Estimated by a model fitted to DFT

estimated r2SCAN+rVV10 run on cubic PrCd(100) on cubic SiGe(110) (remark: this method failed a lab check: work of separation) finished: work of separation = 2.63 J/m²
estimated r2SCAN+rVV10 run on orthorhombic Nb2C(201) on hexagonal LiPd(10-10) finished: work of separation = 3.45 J/m²
estimated r2SCAN+rVV10 run on Pmmn Cu3Ge(001) on Im-3m W(110) finished: work of separation = 3.65 J/m²
estimated r2SCAN+rVV10 run on cubic KBr(100) on orthorhombic CaZrO3(010) finished: work of separation = 0.43 J/m²
estimated r2SCAN+rVV10 run on hexagonal NbSe2(0001) on tetragonal CaGeN2(110) (remark: this method failed a lab check: work of separation) finished: work of separation = 0.52 J/m²
estimated r2SCAN+rVV10 run on tetragonal MnIr(112) on cubic TbNiSb(110) (remark: this method failed a lab check: work of separation) finished: work of separation = 3.1 J/m²
estimated r2SCAN+rVV10 run on hexagonal Mg(10-10) on orthorhombic InBr(010) (remark: this method failed a lab check: work of separation) finished: work of separation = 0.45 J/m²
estimated r2SCAN+rVV10 run on tetragonal MoB(001) on orthorhombic Nb2B3(111) finished: work of separation = 4.1 J/m²